Calculated results with some random noise added

## beta-Si3N4, complex of the V_N defect and Si occupying one N site at nearest-neighbour separation
approximate HSE06 results
charge transition level (0/-2) below the conduction band minimum: 2.22 eV

## baddeleyite-type HfO2, 1NN complex of a vacancy on the O sublattice with one Nb atom in place of a host Hf atom
approximate HSE06 results
CBM-referenced depth of ε(+2/+1): 1.9 eV

## hexagonal GaN, Ca in place of one Ga atom
approximate HSE06 results
0/-1 thermodynamic level below the CBM: 2.18 eV

## Hf0.5Zr0.5O2 in hafnia's polar orthorhombic form, with Hf and Zr in alternate (001) planes, complex of the F_O substitutional defect and O at an interstitial site at nearest-neighbour separation
approximate HSE06 results
remark: the host may rearrange around F_O–O_i(+1); F_O–O_i(-1) has rearranged away from the named sites
transition level below conduction band (+1/-1): 3.41 eV

## germanium, germanium vacancy beside a Si_Ge substitution
approximate HSE06 results
transition level below conduction band (-2/-3): 0.72 eV

## A-La2O3, zirconium substituting for lanthanum paired with a vacancy on the lanthanum site
approximate HSE06 results
remark: the host may rearrange around Zr_La–v_La(0)
distance of the 0/-2 level below the conduction band: 4.23 eV

## cubic GaP, single O atom replacing P in the first coordination shell of the Mg-on-Ga substitution
approximate HSE06 results
0/-1 thermodynamic level below the CBM: 0.52 eV

## zinc-blende SiGe, nearest-neighbor pair of an oxygen interstitial and a H_i interstitial, an ordered alloy
approximate HSE06 results
+1/-1 transition level relative to the CBM (downward): 0.67 eV

## theta-Al2O3 (C2/m), vacancy of O next to a vacancy of O
approximate HSE06 results
remark: at or just beyond a band edge in HSE06
transition level below conduction band (-1/-2): 0.21 eV

## low quartz (SiO2), B_Si-C_O complex
approximate HSE06 results
transition level below conduction band (0/-1): 2.5 eV